Surrogate-model predictions

Task: estimate the estimated r2SCAN+rVV10 result for P63/mmc Ho(0001) on Cmcm ZrSi(010).
Answer: work of separation 2.9 J/m²

Q: What does estimated r2SCAN+rVV10 give for tetragonal AgGaSe2(110) with a cubic LaH2(111) overlayer (remark: this method failed a lab check: work of separation)?
A: The work of separation is 1.5 J/m².

Q: What does estimated r2SCAN+rVV10 give for cubic ScPt3(111) with a cubic PaAs(100) overlayer?
A: The work of separation is 3.2 J/m².

Q: What does estimated r2SCAN+rVV10 give for tetragonal ZnSnP2(101) with a TiO2(110) [P42/mnm] overlayer?
A: The work of separation is 0.7 J/m².

Task: estimate the estimated r2SCAN+rVV10 result for I-4 Ni3P(101) on Pm-3m Ni3Ge(111).
Answer: work of separation 3.3 J/m²

Q: What does estimated r2SCAN+rVV10 give for Al(111) on NiSi(011) (MnP structure) (remark: this method has passed no lab check, and failed one on pairs that react)?
A: The work of separation is 2.3 J/m².

Task: estimate the estimated r2SCAN+rVV10 result for hexagonal Mg(0001) with a cubic ScPd3(110) overlayer.
Answer: work of separation 3.2 J/m²

Task: estimate the estimated r2SCAN+rVV10 result for hexagonal V2AlC(0001) with a hexagonal Nb3Se4(10-10) overlayer.
Answer: work of separation 2.3 J/m²